According to ML-r²SCAN, amorphous SiO2/HfO2 with an oxide layer of 75% Sr and 25% Ta (remark: a learned potential made the glass; this method failed a lab check; the HfO2 is largely crystalline) has a ΔVt of -0.932 V.
At the ML-optB86b-vdW level, anticotunnite Cs2Se shows a predicted band gap of 1.93 eV.
According to ML-r2SCAN+U and HSE06, monoclinic Ni4Mo2O9 [C2/c, monoclinic] has a static k value of 14.0.
At the ML model of a dielectric-dependent hybrid + SOC level, the KNbO3/LaAl0.5Y0.5O3 heterojunction grown on PbHfO3(001) (remark: this method failed a lab check) shows a VBO (KNbO3 − LaAl0.5Y0.5O3) of 0.41 eV.
At the ML-r²SCAN level, amorphous Si78Sc15Ti7 oxide (remark: a learned potential made the glass) shows a formation energy per atom (ΔE_f) of -3.02 eV/atom.
At the ML-r2SCAN+rVV10 level, a bilayer of (IO)2SeO4 (remark: this method failed a lab check) shows a work of adhesion of 0.385 J m⁻².
At the ML-HSE06 level, the (100) tetragonal BaKTeF surface [P4/nmm, tetragonal] (from the bulk band edges) shows an IP of 4.23 eV.
At the ML-r2SCAN with HSE06 band edges level, an aluminum antisite on the scandium site in cubic Sc3Al5O12 [Ia-3d, cubic] (remark: further charges may be stable) shows a (+/0) level relative to the valence band maximum of 1.08 eV.
At the ML-r2SCAN+rVV10 level, monoclinic Ta2In2TeS9 [C2/m, monoclinic] shows a predicted band gap of 0.15 eV.
According to ML-r²SCAN, amorphous Sn51Hf37Ga9Zn3 oxide (remark: a learned potential made the glass) has a low-frequency dielectric constant of 15.7.
At the ML-HSE06 level, an oxygen antisite on the chlorine site in monoclinic Pb2NbO2(AsO3)2Cl [P2_1, monoclinic] (remark: further charges may be stable) shows a (0/−) level relative to the valence band maximum of 1.15 eV.
According to ML-r2SCAN+rVV10, P(NH3)MoN [Pbcm] has an effective mass of electrons of 0.73 m_0.
At the ML-r2SCAN+rVV10 level, triclinic (C6H6O2)(C10H2N4) [P-1, triclinic] shows an E_f of 0.02 eV/atom.
At the ML-HSE06 level, the (001) surface of Li2Cu2Hf3Se8 [C2/m] (from the bulk band edges) shows an IP of 5.50 eV.
According to ML-r²SCAN, melt-quenched amorphous Ni0.69Ca0.15Cu0.08Ti0.08 (remark: a learned potential made the glass) has a formation energy per atom (E_form) of -0.04 eV/atom.
At the ML-r2SCAN+rVV10 level, Fddd Ag2SO4(011) on P42/nmc HgI2(001) (remark: this method failed a lab check) shows an interfacial work of separation of 0.40 J m⁻².
According to ML-r²SCAN, a neutral oxygen monovacancy in monoclinic PbZn11W12O48 [C2, monoclinic] (O-rich) has a formation energy of 4.21 eV.
According to ML-r2SCAN with HSE06's shift, amorphous Sn57Si25In12Ga6 oxide (remark: a learned potential made the glass; this method failed a lab check) has a predicted optical band gap (Tauc) of 2.85 eV.
At the ML-r²SCAN level, a dilute Sc solute in hexagonal Hf [P6_3/mmc, hexagonal] shows a solution energy relative to the elemental solute of 0.02 eV.
At the ML-r²SCAN level, Na5BiO5 [C2/m] shows a hole mass of 6.1 m_0.
At the ML-r2SCAN+rVV10 level, amorphous Al61Hf30As9 oxide (remark: a learned potential made the glass) shows a Young's modulus of 148 GPa.
According to ML-r2SCAN+rVV10, the PtTe–ML PdS2 interface has an unrelaxed interfacial cleavage energy of 0.32 J m⁻².
At the ML-r²SCAN level, a neutral nickel monovacancy in orthorhombic Sr6Ni3O10 [Immm, orthorhombic] (Ni-rich) shows a formation energy of 2.93 eV.
According to ML-r2SCAN on a learned potential's paths, Ba migration by the vacancy mechanism in BaFe2(SeO3)4 [P-1] (charge: 2, path: the easiest) has a migration energy barrier of 1.30 eV.